Machine-learning estimates, not calculations

PtF₄(010) covered by Fe(110) | surrogate r2SCAN+rVV10 (remark: this method failed a lab check: work of separation) | work of separation: 3.1 J/m²
I4/mcm Hf2Si(101) on Cmcm YGe3(010) | surrogate r2SCAN+rVV10 | work of separation: 3.2 J/m²
I4/mmm Pt2Si(112) on Pmc21 ScAlN2(010) [wurtzite (10-10)] | surrogate r2SCAN+rVV10 (remark: this method failed a lab check: work of separation) | work of separation: 2.4 J/m²
Ta₂C(011̄1) with a Pb(001) overlayer | surrogate r2SCAN+rVV10 (remark: this method has passed no lab check, and failed one on pairs that react) | work of separation: 1.7 J/m²
Fm-3m Al(100) on F-43m CdSe(100) | surrogate r2SCAN+rVV10 (remark: this method failed a lab check: work of separation) | work of separation: 0.7 J/m²
BaS₃(001) covered by LaBi(100) | surrogate r2SCAN+rVV10 (remark: this method failed a lab check: work of separation) | work of separation: 1.5 J/m²
hexagonal CdS(101̄0) covered by Nb₅Se₄(110) | surrogate r2SCAN+rVV10 (remark: this method failed a lab check: work of separation) | work of separation: 0.9 J/m²
CuS(0001) covered by Zr(101̄0) | surrogate r2SCAN+rVV10 | work of separation: 4.1 J/m²
Y-ended YB₂(0001) with a Ca(111) overlayer | surrogate r2SCAN+rVV10 (remark: this method has passed no lab check, and failed one on pairs that react) | work of separation: 1.3 J/m²
P63mc InN(10-10) on P4/nmm BiOBr(001) | surrogate r2SCAN+rVV10 | work of separation: 0.4 J/m²
Zn₂SnO₄(001) [spinel (100)] covered by TaNi₃(010) | surrogate r2SCAN+rVV10 (remark: this method failed a lab check: work of separation) | work of separation: 3.2 J/m²
LaH₂(110) covered by Pd₄Se(100) | surrogate r2SCAN+rVV10 | work of separation: 3.1 J/m²
RuB₂(210) with a V(110) overlayer | surrogate r2SCAN+rVV10 (remark: this method has passed no lab check, and failed one on pairs that react) | work of separation: 5.3 J/m²
WO₃(001) covered by Tb(101̄0) | surrogate r2SCAN+rVV10 (remark: this method failed a lab check: work of separation) | work of separation: 4.1 J/m²
CuCl(110) covered by RbCaF₃(100) | surrogate r2SCAN+rVV10 | work of separation: 0.2 J/m²
MgAu(100) covered by NdCd(111) | surrogate r2SCAN+rVV10 | work of separation: 2.2 J/m²